Compound; Space group; System; Functional; Result
Ca2MgGa3Si3Ni3; C2/m; -; ML-r²SCAN; hydrostatic bulk modulus 88 GPa
NiMnFe4O8; F-43m; at 300 K; ML-r²SCAN+U; median free path (heat carriers) 141 nm
Ba2Fe3O3Se2; Pbam; -; ML-r²SCAN; widest phonon gap 32 cm-1
Sr5Yb3CrCl8F15; P2_1/c; -; ML-r²SCAN; Curie Weiss temperature -9 K
cubic SrS(100)/monoclinic As2Te3(001) interface; -; -; ML-r²SCAN+rVV10; interface dipole -0.75 eV
C6H8NaBF4N4; P-1; -; ML-r²SCAN + SOC; conduction spin splitting 0.0 meV
Co2Mo2Se2O13; P1; -; ML-r²SCAN+U+rVV10; Young's modulus 78 GPa
Ga2Ge2B4Pt7Rh4; Fmmm; -; ML-r²SCAN; states at Fermi level 0.240 per eV per atom